# ML estimates for real and hypothetical materials (not first-principles results)

ML-r²SCAN+rVV10 gives BaCu2SnTe4 [I222] a formation energy of -0.6 eV/atom.
ML-r²SCAN+U gives MgTiWO5 [P-1] (remark: without LO-TO splitting) a highest zone-center phonon of 792 cm-1.
ML-r2SCAN gives AgScSe2 [R3m] a bulk modulus of 64 GPa.
ML-r²SCAN with HSE06's shift predicts that non-crystalline boron phosphorus germanium oxide (P/(B+P+Ge) = 0.28, Ge/(B+P+Ge) = 0.14) (remark: a learned potential made the glass; this method failed a lab check) has a predicted Tauc gap of 6.2 eV.
ML-r2SCAN gives ordered Fe3Si0.5Sn0.5(110) surface [P4/mmm] a surface energy of 1.7 J/m2.
ML-r²SCAN+rVV10 with HSE06 band edges predicts that Mo(110) on CaCO3(10−14) (calcite structure) has an electron barrier of 3.0 eV.
ML-r²SCAN+U gives Mo2P2O7 [P-1] a predicted band gap of 3.2 eV.
an ML model of a dielectric-dependent hybrid + SOC gives the interface of β-AlGa0.75In0.25O3 with β-Al1.25In0.25Ga0.5O3, coherently strained to (010)-oriented β-AlGaO3 (remark: this method failed a lab check) a hole barrier from the first layer into the second of 0.1 eV.
ML-r²SCAN+U gives Zn2CoO4 [Immm] a shear modulus of 62 GPa.
ML-HSE06 predicts that In4GeO4(110) surface [Pa-3] (from the bulk band edges) has an ionization potential of 5.5 eV.
ML-HSE06 predicts that the H interstitial in CaF2 [Fm-3m] (remark: further charges may be stable) has a transition level above valence band (0/-1) of 6.4 eV.
ML-r²SCAN+rVV10 with HSE06 band edges predicts that a film of cubic ZrMo2 (111) on tetragonal NiSi3P4 (100) (remark: this method failed a lab check) has an electron barrier of 0.5 eV.
ML-r²SCAN+U predicts that Ac2MgCrO6 [P2_1/c] has an electron effective mass of 5 m_e.
ML-r2SCAN predicts that SrPrAlO4 [I4mm] (at 300 K) has an isotopically pure lattice thermal conductivity of 8 W/(m K).
ML-r2SCAN predicts that C4H7N9 [P21/c] has an electron effective mass of 9 m_e.
ML-r²SCAN+rVV10 gives ZnGa2Se4 [P2_1/m] a shear modulus of 20 GPa.
ML-r2SCAN gives the Tc impurity in Cu at T = 900 K a free energy of segregation to grain boundaries of -0.3 eV.
ML-HSE06 predicts that Sn2ThTi2O7 [Cmcm] has a predicted band gap of 0.1 eV.
ML-r²SCAN+rVV10 predicts that non-crystalline Ge-Si-Sn-Se (32 at.% Si, 15 at.% Sn and 10 at.% Se, balance Ge) (remark: a learned potential made the glass) has a formation energy of 0.1 eV/atom.
ML-HSE06 gives NaLaMg2(BF4)8 [C2/m] a predicted band gap of 9.5 eV.
ML-r2SCAN predicts that Mn2CoIr [Pmm2] has a predicted band gap of 0.0 eV.
ML-r2SCAN gives GaSbSeS2(100) surface [Cmc2_1] a surface energy of 0.2 J/m2.
ML-r²SCAN+rVV10 predicts that amorphous Al53Sn23S24 (remark: a learned potential made the glass) has a Young's modulus of 65 GPa.
ML-r2SCAN gives AcScO3(100) surface [Pnma] (from the bulk band edges) an ionization potential of 6.1 eV.
ML-r2SCAN gives Zr2TiAu4 [I4/mmm] a predicted band gap of 0.0 eV.
ML-r2SCAN gives Ir16GaSi15 [Cm] a predicted band gap of 0.0 eV.
ML-HSE06 gives MgInAlO4 [P2/m] a predicted band gap of 4.3 eV.
ML-r2SCAN gives a neutral vacancy on the N sublattice in Sc5ZrN4 [C2/m] (nitrogen-rich environment) a formation energy of 4.7 eV.
ML-r2SCAN gives PrMg3 [Pnma] a resistivity at 300 K of 63 μΩ cm.
ML-r2SCAN predicts that iridium dissolved at low concentration in W has a heat of solution from its element of 0.7 eV.
ML-r2SCAN predicts that an Y3Tc gate on a-ZrO2 (remark: a learned potential made the glass; this method failed a lab check) has an effective work function of 3.6 eV.
ML-r2SCAN gives LiF [Pnma] an electron effective mass of 0.8 m_e.